Neural-network predictions for possibly hypothetical materials (not calculations)

## AlN(10-10) contacted by Pt3In
ML-r2SCAN with HSE06 band edges results
remark: this method failed a lab check
Schottky barrier to the conduction band: 3.37 eV

## film of HoTl(110) on Sr3SiO5(101)
ML-r2SCAN+rVV10 with HSE06 band edges results
remark: this method failed a lab check; 4f levels left out
Schottky barrier to the conduction band: 1.57 eV

## C16H14O2 [P2_1, no. 4]
ML-r2SCAN+rVV10 results
me*: 5.0 m₀

## SnSr4O6 [R-3c, no. 167], (10-11)-oriented surface, from the bulk band edges
ML-hybrid DFT (HSE06) results
E_vac − E_VBM: 5.21 eV

## Hf3AlN3 [P2/m, no. 10]
ML-DFT (r2SCAN) results
estimated bandgap: 0.00 eV

## zinc rhodium oxide spinel, F atom occupying an O lattice site (F_{O})
ML-r2SCAN with HSE06 band edges results
remark: further charges may be stable
(1+/0) level relative to the valence band maximum: 2.16 eV

## NiRhV [Cmcm, no. 63]
ML-DFT (r2SCAN) results
plasma frequency: 3.55 eV

## Mg5TiAl6Ge4N16 [I-42m]
ML-DFT (r2SCAN) results
remark: without LO-TO splitting
top zone-centre optical mode: 802 cm^-1

## indium [I4/mmm, no. 139], isolated Mn solute atom
ML-DFT (r2SCAN) results
heat of solution ΔH_sol from the pure element: 0.41 eV

## YGe3AgBe [R3m, no. 160], (0001)-oriented surface
an ML model of the study of adsorption in HSE06 (starting from r2SCAN's structures) results
DFT-HSE06 adsorption energy of atomic sulfur: -0.55 eV

## VScSi [Pnma, no. 62]
ML-DFT (r2SCAN) results
shear modulus G: 70 GPa

## AlNi2SbO6 [P212121]
ML-HSE06, on the structure from r2SCAN+U results
electronic contribution to the relative permittivity at the HSE06 level: 3.87

## CdS0.375Te0.625/MgS0.375Te0.625, (110) orientation, at the in-plane lattice constant of InSb
ML-HSE06+SOC results
remark: this method failed a lab check
ΔEc (MgS0.375Te0.625 relative to CdS0.375Te0.625): 0.93 eV

## ZrIn2 [Fddd], (131) surface
ML-DFT (r2SCAN) results
NH3 adsorption energy (r2SCAN): -1.12 eV

## AuCu2AsTe4 [I-42m], (110) surface
ML-DFT (r2SCAN) results
surface energy σ: 0.26 J m-2

## ordered AlP0.25As0.75 [P-43m, no. 215], antisite P on the As sublattice (P_{As}), in the growth limit that most favours this defect
ML-r2SCAN+rVV10 with HSE06 band edges results
remark: further charges may be stable
ΔHf (EF = E_VBM + Eg/2): 0.05 eV